Calculated results with some random noise added

Within approximate r2SCAN, the Ti_Hf-V_Hf pair in the -4 charge state in HfO2 (polar orthorhombic) is found to have an energy barrier for diffusion (excluding formation) (along [0 0 1]) of 2.57 eV. Within approximate HSE06, sulfur substituting for carbon beside magnesium replacing a silicon atom in 4H-SiC is found to have a binding energy evaluated at the valence band's top of 0.68 eV. Within approximate r2SCAN, As atom at an interstitial site carrying total charge +3 in ZnO in P63mc (wurtzite) (remark: In r2SCAN a form with the displaced host atom further from the guest, or the host further rearranged, lies up to 0.4 eV below the lowest compact form) is found to have a kinetic barrier to long-range diffusion (within the (0 0 1) plane) of 1.26 eV. Within approximate HSE06, a La atom occupying a Hf site next to N at an O site in Hf0.5Zr0.5O2 in hafnia's polar orthorhombic form, with Hf and Zr in alternate (001) planes is found to have a transition level above valence band (+2/0) of 2.08 eV. Within approximate HSE06, the Si_N-Ti_Si complex in β-Si3N4 (remark: some electrons of Si_N–Ti_Si(-4) may be the host's own; Si_N–Ti_Si(-4) may not be converged) is found to have a binding energy (attraction positive) for Si_N(-1) + Ti_Si(-2) + e⁻ → Si_N–Ti_Si(-4) of -0.14 eV.